Rough figures, taken from calculations and perturbed at random

Task: estimate the approximate HSE06 result for the 1NN complex of interstitial Si with substitutional As on the Si site in silicon (remark: As_Si–Si_i(0) has rearranged away from the named sites).
Answer: E_B (neutral) 1 eV

Task: estimate the approximate HSE06 result for Ti on Hf's site next to Y on Zr's site in HfZrO4 (Pc) (an ordered alloy).
Answer: pair binding energy for a Fermi level at the conduction band's bottom -0.54 eV